Estimated by a model fitted to DFT

1. tetragonal ZrO2, vacancy-assisted Mg on Zr sites (with V_Zr) in the -6 charge state: ML-r2SCAN diffusion barrier 2.63 eV
2. AlAs [F-43m], P on interstitial sites carrying total charge +3, zinc-blende: ML-predicted r2SCAN migration barrier 1.48 eV
3. SiC [P63mc], K(Si) diffusing via V(Si) in the -1 charge state, 4H: ML-predicted HSE06 migration barrier 4.53 eV
4. fcc Au, Y on the Au site paired with a Au vacancy: ML-predicted r2SCAN rate-limiting migration barrier 1.16 eV
5. Sc2O3, -4 state of Sc-site Fe with an adjacent Sc vacancy, bixbyite: ML-estimated r2SCAN migration barrier 2.2 eV
6. LiTaO3 [R3c], interstitial Bi atom with charge +3, rhombohedral: ML-predicted HSE06 diffusion barrier 2.11 eV
7. ZnO, In interstitial [+3], wurtzite: ML-predicted HSE06 migration barrier 1.21 eV
8. CoSi2, Se_Si–V_Si pair, fluorite-type: ML-predicted r2SCAN kinetic barrier to long-range diffusion 2.08 eV
9. HfO2, vacancy-assisted Se on O sites (with V_O) [0], monoclinic: estimated r2SCAN energy barrier for diffusion (excluding formation) 3.2 eV
10. InGaZnO4 [P2/m], migration of interstitial bismuth, ordered crystalline, charge +5: surrogate r2SCAN migration barrier 2.11 eV
11. HfZrO4 [Pc], migration of interstitial iodine, ordered ferroelectric, charge +3: ML-estimated r2SCAN migration enthalpy 1.77 eV
12. SiO2 [P3221], Cd migration by the interstitial mechanism, α-quartz, charge 0: ML-r2SCAN diffusion barrier 0.17 eV
13. Si [Fd-3m], migration of interstitial chromium, diamond-cubic, charge +1: ML-HSE06 hopping barrier for long-range diffusion 0.79 eV
14. orthorhombic Si2N2O, As_i(+3): ML-r2SCAN rate-limiting migration barrier 1.17 eV
15. zinc-blende ZnTe, diffusing Co interstitials in the +1 charge state: surrogate r2SCAN hopping barrier for long-range diffusion 0.47 eV
16. CaF2, +6 state of Te(i), fluorite-type: estimated HSE06 hopping barrier for long-range diffusion 3.18 eV